# Neural-network predictions for known or invented materials

Compound, Method, Remark, Valence band step from CdS to Zn0.5625Cd0.4375Se [eV]
Zn0.5625Cd0.4375Se/CdS on Hg0.0625Cd0.9375S(001), ML-HSE06 + spin-orbit coupling, this method failed a lab check, 0.6